Estimates, from a fitted model

# ML-estimated bulk modulus [gigapascals]
LaAuBi2: 68
Zr0.98Ti0.02S3 (P2_1/m, no. 11): 46
Zr3GeC2: 180
KCdAuSF10: 20
NBi3: 49
NaAlCr4O8: 190
LuMg4: 43
Nb3P (Pm-3n, no. 223): 210
Ir0.71Cu0.29O2: 240
Na5Te3: 23
SrCoGe3: 76
Ni0.8Zn0.2O (Fm-3m, no. 225): 190
Ni23F6: 160
ZrTa2Se7: 39
Cu2Mo2O7: 57
Ga0.02HfRh2.98: 230